Estimates for ideal, clean interfaces

ML-predicted r2SCAN+rVV10 run on P63/mmc Os (10-11) on P4132 Mo3Al2C (100) finished: W_sep = 5.35 J m-2
ML-predicted r2SCAN+rVV10 run on P42/mnm IrO2(110) on Pm-3m KMgF3(100) (remark: this method failed a lab check: work of separation) finished: W_sep = 1.25 J m-2